All results below come from a machine-learned surrogate that estimates what the named method would give; none is a calculation or measurement. Some random noise has been added.

Question: For an interstitial platinum atom placed at the LaPd3 (relaxed from COD 1523422)-on-Si(100) interface (remark: an idealized interface), what is the segregation energy per dopant atom in ML-DFT-r2SCAN? Answer: about -2.56 eV.
For a Na–O defect pair (Na_{i}–O_{i}) in zinc-blende GaSb (F-43m, #216), the ML-DFT-HSE06 complex binding energy for neutral pair from neutral constituents (positive = bound) is 0.8 eV.
The ML-DFT-HSE06 prediction for the binding energy (positive if they attract) (between neutral defects) of the S_Sb-V_Sb associate in GaSb-I is 1.5 eV.
The ML-DFT-r2SCAN result for the work of separation of an overlayer of Pd(111) on Pt-ended PtCoO2(0001) with hydrogen at 6.3 atoms per nm² at the buried interface (remark: not checked against measurements) is 2.9 J m⁻².
With exchange and correlation described by ML-DFT-HSE06, the binding energy (positive if they attract) (between neutral defects) for the Zn–Al complex (Zn$_{\mathrm{i}}$–Al$_{\mathrm{Si}}$) in silicon is 1.84 eV.
